Within ML-r2SCAN, amorphous SiO2/HfO2 with an oxide layer of 75% Ac and 25% P (remark: a learned potential made the glass; this method failed a lab check; the HfO2 is largely crystalline) is found to have a gate threshold voltage shift of -0.564 V.

Within ML-r2SCAN, the amorphous SiO2/HfO2 interface modified by an oxide layer of 50 at.% Cs and 50 at.% V on a cation basis (remark: a learned potential made the glass; this method failed a lab check; the HfO2 is largely crystalline) is found to have a gate threshold voltage shift of -1.273 V.

the amorphous SiO2/HfO2 interface modified by an oxide layer of 75 at.% V and 25 at.% Lu on a cation basis was studied in ML-r2SCAN (remark: a learned potential made the glass; this method failed a lab check; the HfO2 is largely crystalline), where its gate threshold voltage shift equals -0.147 V.

amorphous SiO2/HfO2 with an oxide layer of 50% Be and 50% Nb was studied in ML-r2SCAN (remark: a learned potential made the glass; this method failed a lab check; the HfO2 is largely crystalline), where its gate threshold voltage shift equals -0.029 V.

the amorphous SiO2/HfO2 interface modified by an oxide layer of 50 at.% Rb and 50 at.% Ta on a cation basis was studied in ML-r2SCAN (remark: a learned potential made the glass; this method failed a lab check; the HfO2 is largely crystalline), where its gate threshold voltage shift equals -1.183 V.

Within ML-r2SCAN, the amorphous SiO2/HfO2 interface modified by an oxide layer of 75 at.% La and 25 at.% Li on a cation basis (remark: a learned potential made the glass; this method failed a lab check; the HfO2 is largely crystalline) is found to have a gate threshold voltage shift of -0.745 V.

Within ML-r2SCAN, the amorphous SiO2/HfO2 interface modified by an oxide layer of 50 at.% Li and 50 at.% Ta on a cation basis (remark: a learned potential made the glass; this method failed a lab check; the HfO2 is largely crystalline) is found to have a gate threshold voltage shift of -0.634 V.

the amorphous SiO2/HfO2 interface modified by an oxide layer of 75 at.% Th and 25 at.% Gd on a cation basis was studied in ML-r2SCAN (remark: a learned potential made the glass; this method failed a lab check; the HfO2 is largely crystalline), where its gate threshold voltage shift equals -0.398 V.

Within ML-r2SCAN, amorphous SiO2/HfO2 with an oxide layer of 75% Ga and 25% Sr (remark: a learned potential made the glass; this method failed a lab check; the HfO2 is largely crystalline) is found to have a gate threshold voltage shift of -0.316 V.

Within ML-r2SCAN, amorphous SiO2/HfO2 with an oxide layer of 50% Ta and 50% U, at 3.6×10¹⁴ cations/cm² (remark: a learned potential made the glass; this method failed a lab check; the HfO2 is largely crystalline) is found to have a gate threshold voltage shift of -0.264 V.

a stack with Tl oxide between amorphous SiO2 and amorphous HfO2 was studied in ML-r2SCAN (remark: a learned potential made the glass; this method failed a lab check; the HfO2 is largely crystalline), where its gate threshold voltage shift equals -1.157 V.

amorphous SiO2/HfO2 with an oxide layer of 75% Dy and 25% In was studied in ML-r2SCAN (remark: a learned potential made the glass; this method failed a lab check; the HfO2 is largely crystalline), where its gate threshold voltage shift equals -0.316 V.

Within ML-r2SCAN, amorphous SiO2/HfO2 with an oxide layer of 75% Sr and 25% Al (remark: a learned potential made the glass; this method failed a lab check; the HfO2 is largely crystalline) is found to have a gate threshold voltage shift of -0.889 V.

the amorphous SiO2/HfO2 interface modified by an oxide layer of 50 at.% B and 50 at.% Be on a cation basis was studied in ML-r2SCAN (remark: a learned potential made the glass; this method failed a lab check; the HfO2 is largely crystalline), where its gate threshold voltage shift equals 0.005 V.

Within ML-r2SCAN, a-SiO2/a-HfO2 (oxide layer: 50% Dy + 50% Y, 10.9×10¹⁴ cations/cm²) (remark: a learned potential made the glass; this method failed a lab check; the HfO2 is largely crystalline) is found to have a gate threshold voltage shift of -0.390 V.

the amorphous SiO2/HfO2 interface modified by an oxide layer of 50 at.% Ho and 50 at.% Nb on a cation basis was studied in ML-r2SCAN (remark: a learned potential made the glass; this method failed a lab check; the HfO2 is largely crystalline), where its gate threshold voltage shift equals -0.149 V.